Neural-network predictions for known or invented materials (not calculations)

Task: estimate the ML-r2SCAN+U result for Zn2Ge3O8 [C2/m] (calculated at 300 K).
Answer: anharmonic linewidth/frequency (heat-capacity-weighted, %) 1.79